Formula & Functional & Remark & Result \\
\hline
amorphous Sc0.7Nd0.3N1.35 on 3C-SiC & ML-r2SCAN with hybrid band edges & a learned potential made the glass; this method failed a lab check; 4f levels left out & conduction band offset (Sc$_{0.7}$Nd$_{0.3}$N$_{1.35}$ minus 3C-SiC) 0.85 eV \\
amorphous Ti0.9Dy0.1O1.95 on 4H-SiC & ML-r2SCAN with hybrid band edges & a learned potential made the glass; this method failed a lab check; 4f levels left out & conduction band offset (Ti$_{0.9}$Dy$_{0.1}$O$_{1.95}$ minus 4H-SiC) -0.42 eV \\
amorphous Zr0.6Si0.4O2 on InP & ML-r2SCAN with hybrid band edges & a learned potential made the glass; this method failed a lab check & conduction band offset (Zr$_{0.6}$Si$_{0.4}$O$_2$ minus InP) 2.82 eV \\
amorphous Al0.5Hf0.5O1.27N0.32 on InAs & ML-r2SCAN with hybrid band edges & a learned potential made the glass; this method failed a lab check & conduction band offset (Al$_{0.5}$Hf$_{0.5}$O$_{1.27}$N$_{0.32}$ minus InAs) 3.15 eV \\
a-GeO$_{0.44}$N$_{1.04}$ on 3C-SiC & ML-r2SCAN with hybrid band edges & a learned potential made the glass; this method failed a lab check & conduction band offset (Ge$_1$O$_{0.44}$N$_{1.04}$ minus 3C-SiC) 0.55 eV \\
a-Ti$_{0.6}$Zr$_{0.4}$O$_{1.71}$N$_{0.19}$ on GaN & ML-r2SCAN with hybrid band edges & a learned potential made the glass; this method failed a lab check & conduction band offset (Ti$_{0.6}$Zr$_{0.4}$O$_{1.71}$N$_{0.19}$ minus GaN) 0.55 eV \\
amorphous Y0.7Zr0.3O1.65 on 4H-SiC & ML-r2SCAN with hybrid band edges & a learned potential made the glass; this method failed a lab check & conduction band offset (Y$_{0.7}$Zr$_{0.3}$O$_{1.65}$ minus 4H-SiC) 0.16 eV \\
a-Si$_{0.8}$Ge$_{0.2}$O$_2$ on InSb & ML-r2SCAN with hybrid band edges & a learned potential made the glass; this method failed a lab check & conduction band offset (Si$_{0.8}$Ge$_{0.2}$O$_2$ minus InSb) 4.15 eV \\
amorphous Sc0.6Tb0.4O1.5 on GaN & ML-r2SCAN with hybrid band edges & a learned potential made the glass; this method failed a lab check; 4f levels left out & conduction band offset (Sc$_{0.6}$Tb$_{0.4}$O$_{1.5}$ minus GaN) 1.56 eV \\
amorphous Nd0.7Tb0.3O1.5 on Ga2AsSb & ML-r2SCAN with hybrid band edges & a learned potential made the glass; this method failed a lab check; 4f levels left out & conduction band offset (Nd$_{0.7}$Tb$_{0.3}$O$_{1.5}$ minus Ga$_2$AsSb) 2.22 eV \\
a-Ga$_{0.7}$Ta$_{0.3}$O$_{1.8}$ on 4H-SiC & ML-r2SCAN with hybrid band edges & a learned potential made the glass; this method failed a lab check & conduction band offset (Ga$_{0.7}$Ta$_{0.3}$O$_{1.8}$ minus 4H-SiC) 0.05 eV \\
a-Y$_{0.9}$Ga$_{0.1}$O$_{1.5}$ on SiGe & ML-r2SCAN with hybrid band edges & a learned potential made the glass; this method failed a lab check & conduction band offset (Y$_{0.9}$Ga$_{0.1}$O$_{1.5}$ minus SiGe) 1.86 eV \\